Machine-learning estimates for possibly hypothetical materials (not simulated directly)

crystal, method, remark, formation energy [eV/atom]
a-Ge0.36Si0.11Te0.53, ML-r²SCAN+D3, a learned potential made the glass, 0.06
"a-TaLaOxNy (Ta:La = 89:11, O:N = 60:40)", ML-r2SCAN, a learned potential made the glass, -2.11